Estimates, from a fitted model

# ML-estimated elastic constant C33 [GPa]; ML-estimated bulk modulus B [GPa]
RbRu3: 93, 72
Ga2HoN3: 282, 164
Co29Nd3O10Si4: 290, 174
GaGe6N9: 354, 175
Be6S14Sb4Se4Si3: 59, 32.1
B2Sb: 197, 95
NbSe1.95O0.05: 51, 47.4
GaW: 331, 208